Estimated by a model fitted to DFT

At the estimated HSE06 level, Si on O's site next to Sn on Al's site in α-Al2O3 shows an energy gain upon Si_O(+6) + Sn_Al(+1) → Si_O–Sn_Al(+7) of -2.73 eV.

At the ML-HSE06 level, the Ca-on-Ti substitution with the H_i defect as its nearest neighbour in anatase TiO2 shows a binding energy of the neutral pair of 2.48 eV.

At the estimated DFT-HSE06 level, a complex of Ga-site W and an interstitial vanadium atom in zinc blende gallium antimonide (space group F4̄3m) shows a binding energy (positive if they attract) (W_Ga(0) + vanadium_i(+1) → W_Ga–vanadium_i(+1)) of 0.49 eV.

At the ML-estimated HSE06 level, the 1NN complex of the V_B defect with the Na interstitial in hexagonal BN shows an energy lowering upon pairing, v_B(0) + Na_i(+1) → v_B–Na_i(+1) of 1.12 eV.

At the estimated HSE06 level, the In monovacancy in the first coordination shell of one Ga atom in place of a host In atom in bixbyite In2O3 (space group Ia-3) shows a binding energy (Fermi level at the host's own trapped hole's level) of 0.32 eV.

At the surrogate HSE06 level, a single Nb atom replacing Si in the first coordination shell of Te substituting for O in alpha-quartz SiO2 (space group P3221) shows a binding energy when E_F lies at the valence band's top of -0.03 eV.

According to surrogate HSE06, Li at an interstitial site and Al occupying one Zn site on neighbouring sites in wurtzite ZnO has a Fermi-level-dependent binding energy at the valence band's top of -0.59 eV.

According to ML-estimated HSE06, B on In's site next to La on In's site in ZB InP has a binding energy evaluated at the conduction band's bottom of 0.25 eV.

According to ML-estimated HSE06, P substituting for Ga in the first coordination shell of Sr substituting for Ga in beta-Ga2O3 has a stabilization energy of the pair in P_Ga(+2) + Sr_Ga(-1) → P_Ga–Sr_Ga(+1) of 1.15 eV.

According to ML-estimated HSE06, the Ti-on-W substitution with Ca on the W sublattice as its nearest neighbour in tungstenite (WS2) (space group P63/mmc) has a binding energy with pair and constituents neutral of 0.86 eV.

At the surrogate HSE06 level, C on Si's site next to Cr on Si's site in zinc-blende SiGe (an ordered alloy) shows a complex binding energy, C_Si(0) + Cr_Si(-1) → C_Si–Cr_Si(-1) of 0.16 eV.

At the surrogate HSE06 level, the first-neighbour pair formed by a single N atom replacing O and substitutional Fe on the Zr site in monoclinic ZrO2 (space group P21/c) shows a fixed-charge binding energy for Fe_Zr(+1) + N_O(+5) → Fe_Zr–N_O(+6) of 0.44 eV.